Estimated by a model fitted to DFT

The Nb-on-C substitution next to Sc substituting for Si in 4H-SiC was studied in estimated HSE06 (remark: shallow levels aren't counted), where its 0/-1 charge-state transition energy above the VBM equals 2.98 eV.

Within ML-HSE06, the Na_Hf substitutional defect as a nearest neighbour of Lu substituting for Hf in monoclinic HfO2 (remark: shallow levels aren't counted) is found to have a 0/-1 level, VBM-referenced of 0.87 eV.